Estimates, from a fitted model

Columns: ML-estimated elastic stiffness constant C11 [GPa]; ML-estimated Debye temperature [kelvins]; ML-estimated volume per atom [Å^3]; ML-estimated highest phonon frequency [cm⁻¹]; ML-estimated total thermal conductivity [W/(m K)]
Ho0.97Yb0.03Ni2B2C is 288 419 10.8 1069 22.8
MoC (molybdenum monocarbide) is 618 756 10.3 591 130
Ta0.06W0.94 is 510 374 15.9 249 100
LiH0.75Cl0.25 is 66 661 10.8 855 4.50
GeC (germanium carbide) is 399 741 11.9 772 536
Re2Sm2O7 is 312 433 12.6 734 3.07
GeB2Cl5 is 16.8 166 25 900 1.65
Sm2ZnO4 is 201 379 14.7 635 3.46
Ru3Ge is 392 403 13.7 238 16.5
CsF6RhSr is 64 239 17.2 579 1.00
Co5Si3Te12 (Ia-3d, #230) is 88 226 24 393 1.66
NbBi0.1938N0.7752 is 397 381 13.0 608 15.0